Surrogate-model predictions

* Cr(110)–PdSi(111) interface: surrogate r2SCAN+rVV10 (remark: this method has passed no lab check, and failed one on pairs that react) ideal work of separation (W$_{sep}$) 3.55 J/m2
* PdGa(100) grown on Rb$_2$TeCl$_6$(110): surrogate r2SCAN+rVV10 (remark: this method failed a lab check: work of separation) separation work 0.33 J/m2
* Re(0001) grown on SrMg$_2$As$_2$(0001): surrogate r2SCAN+rVV10 (remark: this method failed a lab check: work of separation) separation work 2.04 J/m2
* CuInS$_2$(101) grown on NbBO$_4$(100): surrogate r2SCAN+rVV10 separation work 0.41 J/m2
* Au(111) on Ta2C(01−12) (anti-CdI2 structure): surrogate r2SCAN+rVV10 (remark: this method has passed no lab check, and failed one on pairs that react) ideal work of separation (W$_{sep}$) 3.4 J/m2
* Be(0001) grown on PrPt$_2$(100): surrogate r2SCAN+rVV10 separation work 3.21 J/m2
* Ru$_2$Si(010) grown on Ba$_2$ZnBi$_2$(011): surrogate r2SCAN+rVV10 (remark: this method failed a lab check: work of separation) separation work 2.03 J/m2
* HfB$_2$(10$\bar{1}$1) grown on BeO(11$\bar{2}$0): surrogate r2SCAN+rVV10 (remark: this method failed a lab check: work of separation) separation work 0.77 J/m2
* Ti(0001) grown on FeAl$_3$Si$_2$(001): surrogate r2SCAN+rVV10 separation work 3.99 J/m2
* Im-3m Na(111) on I4/mcm Zr2Ni(110): surrogate r2SCAN+rVV10 separation work 1.21 J/m2
* TaP(001) grown on SrN$_2$O$_6$(100): surrogate r2SCAN+rVV10 (remark: this method failed a lab check: work of separation) separation work 3.38 J/m2
* Er(10$\bar{1}$0) grown on LaSF(001): surrogate r2SCAN+rVV10 (remark: this method failed a lab check: work of separation) separation work 1.68 J/m2
* P63/mmc Sr(10-11) on Pnma Fe3C(010): surrogate r2SCAN+rVV10 separation work 1.8 J/m2
* BaAg$_2$(112) grown on V$_2$B$_3$(111): surrogate r2SCAN+rVV10 separation work 2.07 J/m2
* hexagonal BaNiO3(11-20)/tetragonal CaO2(001): surrogate r2SCAN+rVV10 separation work 0.92 J/m2
* BaMoO$_3$(100) grown on NaScO$_2$(10$\bar{1}$4): surrogate r2SCAN+rVV10 (remark: this method failed a lab check: work of separation) separation work 1.21 J/m2
* LaH$_2$(110) grown on Sc$_5$Ge$_3$(10$\bar{1}$0): surrogate r2SCAN+rVV10 separation work 1.63 J/m2
* Ba(110)–MoO$_2$($\bar{1}$01) interface: surrogate r2SCAN+rVV10 (remark: this method has passed no lab check, and failed one on pairs that react) ideal work of separation (W$_{sep}$) 2.21 J/m2
* ZrSi$_2$(001) grown on W$_2$B(101): surrogate r2SCAN+rVV10 separation work 4.14 J/m2
* TmAu(100) grown on Sr$_3$BiN(110): surrogate r2SCAN+rVV10 (remark: this method failed a lab check: work of separation) separation work 1.24 J/m2
* body-centered cubic W(110) grown on Co$_2$MnGe(111): surrogate r2SCAN+rVV10 separation work 5.16 J/m2
* ScGe$_2$(010) grown on Mo$_2$N(101): surrogate r2SCAN+rVV10 separation work 4.21 J/m2
* FeB(210) grown on KSnAs(10$\bar{1}$0): surrogate r2SCAN+rVV10 (remark: this method failed a lab check: work of separation) separation work 1.05 J/m2
* Pm-3m NbIr3(111) on Pm-3m NbRh3(110): surrogate r2SCAN+rVV10 separation work 4.56 J/m2
* Ti$_2$AlC(0001) grown on SiO$_2$(001) [P4$_1$2$_1$2]: surrogate r2SCAN+rVV10 (remark: this method failed a lab check: work of separation) separation work 2.98 J/m2
* Pnma Ni2Ge(100) on Pm-3m HoHg(110): surrogate r2SCAN+rVV10 separation work 2.79 J/m2
* Cu(111) grown on GaPO$_4$(0001): surrogate r2SCAN+rVV10 (remark: this method failed a lab check: work of separation) separation work 1.55 J/m2
* Pb(111)–N-ended Ti$_3$AlN(111) interface: surrogate r2SCAN+rVV10 (remark: this method has passed no lab check, and failed one on pairs that react) ideal work of separation (W$_{sep}$) 1.26 J/m2
* P4/mmm CoPt(101) on Pnma Sr2Si(100): surrogate r2SCAN+rVV10 (remark: this method failed a lab check: work of separation) separation work 1.54 J/m2
* Nb$_4$AlC$_3$(0001) grown on PtCoO$_2$(0001): surrogate r2SCAN+rVV10 separation work 7.09 J/m2
* In(101) grown on LaOCl(001): surrogate r2SCAN+rVV10 (remark: this method failed a lab check: work of separation) separation work 0.28 J/m2
* Fm-3m CoSi2(110) on Fm-3m HfN(100): surrogate r2SCAN+rVV10 separation work 2.65 J/m2